formula	space group	functional	remark	result
interface between WRh3 and BAs (110)	-	ML-r2SCAN	-	interface energy E_int 1.2 J/m2
a-P–S (38 at.% P and 62 at.% S)	-	ML-r²SCAN+D3	a learned potential made the glass	predicted bandgap energy with band tails omitted 2.4 eV
rhombohedral Fe3O6W	#146	ML-r2SCAN	-	predicted energy gap 0.0 eV
tetragonal ordered CdTe0.875Se0.125 (001) surface	#137	ML-r2SCAN	-	surface formation energy 0.3 J/m2